Machine-learning estimates, not calculations

[ML-predicted hybrid DFT (HSE06)] GaN, chlorine interstitial defect paired with a nickel interstitial defect (Cl_i–Ni_i) (remark: shallow levels aren't counted): (+3/+2) defect level above the top of the valence band = 0.3 eV
[ML-hybrid DFT (HSE06)] monoclinic HfO2 in P21/c, niobium at the hafnium position paired with a fluorine interstitial defect (Nb_Hf–F_i) (remark: shallow levels aren't counted): (+1/0) defect level below the bottom of the conduction band = 4.79 eV